Estimated by a model fitted to DFT

compound; system; method; remark; transition level ε(−1/−2) measured down from the CBM [eV]
hexagonal BN; rhenium incorporated on the boron sublattice next to arsenic incorporated on the boron sublattice; estimated HSE06; shallow levels aren't counted; 0.35